{"formula": "BaB2F8", "sg": "P21/c, monoclinic", "xc": "ML-r2SCAN", "mean linear CTE at 300 K [10⁻⁶/K]": 24.0}